Properties predicted by machine learning for known or invented materials (not simulated directly)

With ML-r²SCAN, we obtain for YCu<sub>2</sub>/gallium nitride (000-1) a specific interface energy γ<sub>i</sub> of 0.37 J m⁻².

Calculations on ZrRu<sub>2</sub>/Ga<sub>2</sub>AsP(001) with ML-r²SCAN yield a specific interface energy γ<sub>i</sub> of 0.23 J m⁻².

With ML-r²SCAN, we obtain for ScGa on InAlAs2(001) a specific interface energy γ<sub>i</sub> of -0.55 J m⁻².

Calculations on titanium silicon carbide/aluminum phosphide (001) with ML-r²SCAN yield a specific interface energy γ<sub>i</sub> of -0.52 J m⁻².

With ML-r²SCAN, we obtain for TiTe on 3C-SiC(001) a specific interface energy γ<sub>i</sub> of 1.73 J m⁻².

With ML-r²SCAN, we obtain for Er<sub>3</sub>Si<sub>5</sub>/α-Ga<sub>2</sub>O<sub>3</sub>(0001) a specific interface energy γ<sub>i</sub> of -4.42 J m⁻².

Calculations on WGe2 on 6H-SiC(000-1) with ML-r²SCAN yield a specific interface energy γ<sub>i</sub> of 2.09 J m⁻².

Calculations on tungsten/In<sub>2</sub>AsP(110) with ML-r²SCAN yield a specific interface energy γ<sub>i</sub> of 1.66 J m⁻².

Calculations on ZrC on InGaAs2(110) with ML-r²SCAN yield a specific interface energy γ<sub>i</sub> of 0.41 J m⁻².

With ML-r²SCAN, we obtain for ScGe on CdTe(110) a specific interface energy γ<sub>i</sub> of 0.05 J m⁻².

Calculations on dicobalt silicide/AlGaN<sub>2</sub>(10-10) with ML-r²SCAN yield a specific interface energy γ<sub>i</sub> of 2.37 J m⁻².

Calculations on titanium phosphide/cadmium telluride (001) with ML-r²SCAN yield a specific interface energy γ<sub>i</sub> of 1.03 J m⁻².